These calculated values have been blurred a little, so none is exact.

Within approximate HSE06+SOC, the change in electron Schottky barrier height for the Si/amorphous Ti₀.₅₀Si₀.₅₀ interface (sample 23) with Sb in place of Si at site 4 of layer 2 (neighboring atoms: 2 Ti and 3 Si) comes to -0.28 eV.
This section concerns a ScAlN₂ (110) [Pmc2₁] [wurtzite (10-10)]/KErS₂ (101̄4) [R3̄m] stack (remark: 4f levels left out), whose valence band step from the substrate to the film in approximate r2SCAN+rVV10 with HSE06 band edges is about 0.3 eV.
The table lists the approximate hybrid DFT (HSE06) E_mig within the (0 0 1) plane for La interstitial migration in OSn (P4/nmm, tetragonal, q=+3) (remark: In r2SCAN a form with the displaced host atom further from the guest, or the host further rearranged, lies up to 0.3 eV below the lowest compact form) as about 1.4 eV.
The approximate hybrid DFT (HSE06) binding energy Eb for neutral pair from neutral constituents (energy released on pairing) for the vacancy–N complex (V_{Ge}–N_{Ge}) in Ge is about 2.27 eV.
Result for the Sn dopant occupying void site 1, surrounded by 1 Ti and 8 Si atoms, in the film of amorphous-Ti₀.₅₀Si₀.₅₀-on-Si contact sample 1, approximate r2SCAN (VASP, relaxed) level, segregation energy relative to the bulk: about -0.08 eV.
The Eb(sol–vac) (attraction positive) for Pt-vacancy-assisted migration of Pt-site W in Pt, according to approximate DFT (r2SCAN), is 0.1 eV.
For the H–C complex (Hᵢ–C_{O}) in monoclinic O₂Zr (P2₁/c) (remark: C_O–H_i(+5) may not be converged; the host may rearrange around C_O(+4)), we find the approximate hybrid DFT (HSE06) binding energy Eb for C_{O}⁺⁴ + Hᵢ⁺¹ ⇌ (C_{O}–Hᵢ)⁺⁵ (energy released on pairing) to be about 0.22 eV.
For a system consisting of the Ca–C complex (Ca_{Hf}–C_{O}) in monoclinic HfO₂ (P2₁/c), the approximate DFT (r2SCAN) minimum energy found with respect to the nearest pair for charge -4 and defect–defect distance 4.6 Å is -0.9 eV.
Q: What is the approximate DFT (r2SCAN) 3D migration barrier for Ni-vacancy-assisted migration of Ni-site Cu in Ni? A: about 1.41 eV.
Approximate hybrid DFT (HSE06) predicts the metastable charge-state transition level (+1/0) referenced to the VBM for the N–N complex (N_{O}–N_{O}) in m-O₂Zr to be about 2.97 eV.
